amorphous Al66Ni34 oxide by ML-r²SCAN (remark: a learned potential made the glass) → low-frequency dielectric constant 9.7
amorphous Si40Na38Al18B4 oxide by ML-r²SCAN (remark: a learned potential made the glass) → low-frequency dielectric constant 5.88
non-crystalline Se₅₈Sb₃₈Te₄ by ML-r²SCAN (remark: a learned potential made the glass) → low-frequency dielectric constant 30.3
non-crystalline In₂O₃-Y₂O₃ (molar ratio 90:10) by ML-r²SCAN (remark: a learned potential made the glass) → low-frequency dielectric constant 16.3
non-crystalline Ta₂O₅-TiO₂-Nb₂O₅ (molar ratio 40.3:56.1:3.6) by ML-r²SCAN (remark: a learned potential made the glass) → low-frequency dielectric constant 22.8
amorphous Mn77Cu18Zr5 oxynitride with 34% N by ML-r²SCAN (remark: a learned potential made the glass) → low-frequency dielectric constant 14.6
amorphous Si63Hf27B10 oxynitride with 52% N by ML-r²SCAN (remark: a learned potential made the glass) → low-frequency dielectric constant 9.8
non-crystalline Al₀.₇P₀.₂₁Zr₀.₀₉O₁.₆₃N₀.₀₉ by ML-r²SCAN (remark: a learned potential made the glass) → low-frequency dielectric constant 8.2
non-crystalline SnO₂-WO₃ (molar ratio 74:26) by ML-r²SCAN (remark: a learned potential made the glass) → low-frequency dielectric constant 14.0
amorphous Al67B21N12 oxide by ML-r²SCAN (remark: a learned potential made the glass) → low-frequency dielectric constant 7.5
non-crystalline Sc₂O₃-Al₂O₃-La₂O₃ (molar ratio 41:35:24) by ML-r²SCAN (remark: a learned potential made the glass) → low-frequency dielectric constant 17.5
non-crystalline SnO₂-In₂O₃-WO₃ (molar ratio 85.2:9.3:5.5) by ML-r²SCAN (remark: a learned potential made the glass) → low-frequency dielectric constant 15.1
non-crystalline TiO₂-SiO₂-Nb₂O₅-La₂O₃ (molar ratio 63:26.5:6.6:3.9) by ML-r²SCAN (remark: a learned potential made the glass) → low-frequency dielectric constant 18.6
non-crystalline SnO₂-Ga₂O₃-HfO₂ (molar ratio 80.2:7:12.8) by ML-r²SCAN (remark: a learned potential made the glass) → low-frequency dielectric constant 14.8
amorphous Ge40P16Se32Te12 by ML-r²SCAN (remark: a learned potential made the glass) → low-frequency dielectric constant 20.2
amorphous Si53Hf37Ti10 oxide by ML-r²SCAN (remark: a learned potential made the glass) → low-frequency dielectric constant 8.6